## hexagonal Sr3SiO5 (strontium oxyorthosilicate) in P63mc
ML-r2SCAN results
mean electron effective mass: 0.5 m_e

## Fr3CsSr3CaAs2P2 in P4mm
ML-r2SCAN+rVV10 results
mean electron effective mass: 0.26 m_e

## Cs2Mg3Br8 in P-1
ML-r2SCAN+rVV10 results
mean electron effective mass: 0.4 m_e

## C18H34N4O6 in P-1
ML-r2SCAN+rVV10 results
mean electron effective mass: 8 m_e

## BaNb2O6 in Pmma
ML-r2SCAN results
mean electron effective mass: 0.7 m_e

## cubic MnTe2 (manganese ditelluride) in Pa-3
ML-r2SCAN results
mean electron effective mass: 1.3 m_e

## H19C21S5N2 in C2
ML-r2SCAN+rVV10 results
mean electron effective mass: 7 m_e

## monoclinic V2RuPdSn2 in Pm
ML-r2SCAN results
mean electron effective mass: 0.8 m_e

## orthorhombic Li3V3In4Se12 in Pna21
ML-r2SCAN results
mean electron effective mass: 6 m_e

## orthorhombic BaDyAuSe3 in Cmcm
ML-r2SCAN+rVV10 results
mean electron effective mass: 0.7 m_e

## triclinic CsRbGeTe3 in P-1
ML-r2SCAN+rVV10 results
mean electron effective mass: 1.1 m_e

## hexagonal Sb2As4Se6S3 in P63/mmc
ML-r2SCAN+rVV10 results
mean electron effective mass: 0.3 m_e

## tetragonal ScCr3B2F18 in P42/mmc
ML-r2SCAN+U results
mean electron effective mass: 4 m_e

## CsGdP4O12 in P21/c
ML-r2SCAN results
mean electron effective mass: 44 m_e

## trigonal Y3MnAlSe7 in P-3m1
ML-r2SCAN results
mean electron effective mass: 0.9 m_e

## orthorhombic Ti2PS10 in P21212
ML-r2SCAN+rVV10 results
mean electron effective mass: 2.6 m_e

## rhombohedral RbFr2Au3P2 in R-3m
ML-r2SCAN+rVV10 results
mean electron effective mass: 0.3 m_e

## monoclinic C10H8PbCl2N2 in C2/c
ML-r2SCAN+rVV10 results
mean electron effective mass: 4 m_e

## monoclinic NaAgAl2O4 in Pc
ML-r2SCAN results
mean electron effective mass: 0.5 m_e

## Xe2BrCl3 in P-4
ML-r2SCAN+rVV10 results
mean electron effective mass: 1.5 m_e

## Be3FeTaO7 in I4mm
ML-r2SCAN+U results
mean electron effective mass: 5 m_e

## orthorhombic ZrSi2N4 in Cmce
ML-r2SCAN results
mean electron effective mass: 0.8 m_e

## rhombohedral Na4Ga3VO8 in R-3m
ML-r2SCAN+U results
mean electron effective mass: 4 m_e

## orthorhombic Rb2Nb2O7 in Imma
ML-r2SCAN results
mean electron effective mass: 2.3 m_e